Estimates, from a fitted model

For each compound: ML-estimated total thermal conductivity [W m⁻¹ K⁻¹]; ML-estimated average atomic volume [Å³]
Ti₁₂Al₃Bi₇: 2.3 20.2
AlGa₅N₆: 28 11.30
Ba₄Hf₃O₁₀: 3.3 15.50
HfSeS: 6.0 23.6
In₃TbSb₄: 12 28.5
CsAs₄In: 0.9 31.0
AgCdGaSe₃: 0.73 25.7
TbAs5P3: 2.4 21.2
Eu5.5Ga2.5O12: 4.3 14.35
Ca₄La₃GdO₁₀ (Cm): 1.4 15.45
CrGeS3: 3.6 19.46
Ca₈Sn₃Ge₀.₉₄Si₀.₀₆ (Fm3̄m): 0.9 31.0
Ge₀.₆₂Sn₀.₃₈: 10 26.8
Tl₇Si₆: 12 25.1
CdMnO₃: 3.3 10.87
Mn3Ge2Te6: 1.6 27.6